Machine-learning estimates for possibly hypothetical materials (not calculations)

Calculations on Na₂UGeSe₄ (P2/m) with ML-r2SCAN+rVV10 yield an average electron effective mass of 7 m₀. Calculations on In₄SnS₈ (Pmn2₁) with ML-r2SCAN+rVV10 yield an average electron effective mass of 0.24 m₀. With ML-r2SCAN+rVV10, we obtain for NiCO₃·5H₂O (P1) an average electron effective mass of 14 m₀. With ML-r2SCAN+rVV10, we obtain for PuH2Cl6 (C2/c) an average electron effective mass of 32 m₀. Calculations on Sr₂Ta₂O₇ (P2₁/c) with ML-r²SCAN yield an average electron effective mass of 1.1 m₀. With ML-r2SCAN+rVV10, we obtain for Ca₂P₂S₆ (P2₁/c) an average electron effective mass of 1.8 m₀. With ML-r2SCAN+rVV10, we obtain for N₃SO₂F (P2₁2₁2₁) an average electron effective mass of 7 m₀. Calculations on NbSI₂ (P1) with ML-r2SCAN+rVV10 yield an average electron effective mass of 1.6 m₀. Calculations on TeO₃ (P6/mmm) with ML-r²SCAN yield an average electron effective mass of 0.3 m₀. With ML-r2SCAN+rVV10, we obtain for Ba2Cu3VS6 (C2/c) an average electron effective mass of 4 m₀. With ML-r²SCAN, we obtain for LaAl₂O₄Cl (P4/mmm) an average electron effective mass of 0.7 m₀. With ML-r2SCAN+rVV10, we obtain for Ca3Mg3Te2O12 (P1) an average electron effective mass of 0.5 m₀.